* ordered Hf₀.₅Ti₀.₅O₂ (P2₁2₁2₁), Li interstitial (Liᵢ): ML-DFT-HSE06 (remark: further charges may be stable) donor level (1+/0) above Ev 3.99 eV
* (102) SrAcAlTiO₆ surface (P4/nmm): ML-DFT-r2SCAN E_surf 1.50 J/m^2
* BaZrGe3O9 (P-6c2): ML-DFT-r2SCAN (remark: without LO-TO splitting) maximum zone-center phonon frequency (no LO-TO splitting) 919 cm^-1
* Ti₃Sn₄Mo₂ (C2/m): ML-DFT-r2SCAN bulk elastic modulus 118 GPa
* PbSnO₃/BaZrO₃ interface (substrate: Ba₀.₅Sr₀.₅ZrO₃(001)): an ML model of a dielectric-dependent hybrid + spin-orbit coupling (remark: this method failed a lab check) valence-band offset (PbSnO₃ minus BaZrO₃) 0.71 eV
* amorphous Zn44Sn36In20 oxide: ML-r2SCAN+rVV10 (remark: a learned potential made the glass) material density 6.36 g/cm³
* Si₁₋ₓGeₓ (x = 0.3125)/Si₁₋ₓGeₓ (x = 0.75) interface (substrate: AlAs₀.₇₅P₀.₂₅(001)): ML-HSE06 + spin-orbit coupling (remark: this method failed a lab check) conduction-band offset (Si₀.₂₅Ge₀.₇₅ minus Si₀.₆₈₇₅Ge₀.₃₁₂₅) 0.41 eV
* NaTaₓSb₁₋ₓO₃ (x = 0.25)/CaTiO₃ interface (substrate: BaTi₀.₂₅Ge₀.₇₅O₃(001)): an ML model of a dielectric-dependent hybrid + spin-orbit coupling (remark: this method failed a lab check) conduction-band offset (CaTiO₃ minus NaTa₀.₂₅Sb₀.₇₅O₃) 0.45 eV